crystal, space group, system, functional, remark, result
Nb6O29Sr10Ti2(011), "P2_1/c, No. 14", -, ML-r²SCAN+rVV10, -, ionization potential 5.48 eV
NaSbO3/CaZrO3 on AgNbO3(001), -, -, an ML model of a dielectric-dependent hybrid + SOC, this method failed a lab check, CBO (CaZrO3 relative to NaSbO3) 3.39 eV
Zn0.5625Hg0.4375S/InP heterostructure (substrate: InP(001)), -, -, ML-HSE06 + SOC, this method failed a lab check, CBO (InP relative to Hg0.4375Zn0.5625S) 0.35 eV
Yb2Hf2NpBi5, P3m1, -, ML-DFT-HSE06, -, estimated band gap 0.00 eV
BiIrLaO6Rh(101), "P2_1, No. 4", -, ML-DFT-r2SCAN, -, ionization potential 3.76 eV
I2SSeY2, "Pm, No. 6", -, ML-r²SCAN+rVV10, -, electron effective mass m* 1.01 mₑ
CeEr3S6, "P2_1/m, No. 11", T = 300 K, ML-DFT-r2SCAN, -, lattice thermal conductivity without isotope scattering 3.3 W/mK
K2PbSnBr2Cl4, P21/c, S on Cl's site, "an ML model of the study of a defect (r²SCAN+rVV10, against HSE06's band edges, with one trapped carrier's self-interaction removed)", further charges may be stable, "defect formation energy (DFE) with E_F at the center of the band gap, under defect-favoring growth conditions 0.01 eV"
K2Ba6Ga3Sb3Se15S, P-1, (-111) surface, ML-r²SCAN+rVV10, -, ionization potential 4.76 eV
AgBa4In2NaO8, "Pc, No. 7", -, ML-DFT-HSE06, -, estimated band gap 3.11 eV
HfSi16Sn7Te48, "C2, No. 5", -, ML-r²SCANh, -, formation enthalpy -0.16 eV per atom
AgSSeY, "P2_1, No. 4", -, ML-r²SCAN and r²SCAN+rVV10, -, static relative permittivity 16.2
BaTe(100) (Fm-3m) covered by KN3(100) (I4/mcm), -, -, ML-r²SCAN+rVV10 with HSE06 band edges, -, VBO (KN3 relative to BaTe) -2.10 eV
BeGaAlSe4, I-4, -, ML-r²SCAN+rVV10, -, electron effective mass m* 0.38 mₑ
F8In5Sn, "I-4, No. 82", -, ML-DFT-HSE06, -, estimated band gap 0.73 eV
CsTb2CuS4, Cmcm, -, ML-DFT-HSE06, 4f levels left out, estimated band gap 1.86 eV